cubic ordered Ba0.125Sr0.875H2 in Fm-3m by ML-r2SCAN meta-GGA -> bulk modulus B 33.6 GPa